Predictions of a model fitted to DFT for materials that may not exist (not simulated directly)

| Crystal | Space group | Functional | Result |
|---|---|---|---|
| Bi4Gd3La2Br3O12 | C2, no. 5 | ML-HSE06 hybrid DFT | electronic permittivity 4.73 |
| Hf12Pr14O45 | P312, no. 149 | ML-r²SCANh | electronic permittivity 4.17 |
| Ag3TlS2 | Pbcn, no. 60 | ML-r²SCAN and r²SCAN+rVV10 | electronic permittivity 9.8 |
| Zr2PbO6 | R3, no. 146 | ML-r²SCANh | electronic permittivity 4.90 |
| MgScO(BO3) | Pnma | ML-r2SCAN meta-GGA | electronic permittivity 3.29 |
| V3O5B | P2_12_12, no. 18 | ML-r²SCAN+U and HSE06 | electronic permittivity 5.83 |
| Nb2MgO6 | C2/m, no. 12 | ML-r2SCAN meta-GGA | electronic permittivity 4.22 |
| GaCd8P15 | P1, no. 1 | ML-HSE06 hybrid DFT | electronic permittivity 9.4 |
| NaSb2F12 | P-1 | ML-r²SCAN+rVV10 and HSE06 | electronic permittivity 2.01 |
| TiCa2O4 | Pbca, no. 61 | ML-HSE06 hybrid DFT | electronic permittivity 4.19 |
| RbLu(SO4)2 | P2/c | ML-HSE06 hybrid DFT | electronic permittivity 2.49 |
| TaLiSi2Se3O4 | Pc, no. 7 | ML-B3LYP | electronic permittivity 4.18 |
| Ta2ZrMgSr2TeO13 | Cc, no. 9 | ML-HSE06 hybrid DFT | electronic permittivity 3.64 |
| Ca2Sr5BaTe2O14 | R-3, no. 148 | ML-r²SCANh | electronic permittivity 3.35 |
| CAs2O7 | C2/c, no. 15 | ML-r2SCAN meta-GGA | electronic permittivity by r2SCAN 3.04 |
| Zn2NbPO6F2 | I-4, no. 82 | ML-HSE06 hybrid DFT | electronic permittivity 3.05 |